Output of a DFT surrogate (not simulated directly)

1. Pt (111)/PbF$_2$ (110) interface: ML-r2SCAN+rVV10 with HSE06 band edges electron Schottky barrier 3.3 eV
2. Sb (0001)/baddeleyite-structured ZrO$_2$ (001) interface: ML-r2SCAN+rVV10 with HSE06 band edges electron Schottky barrier 1.5 eV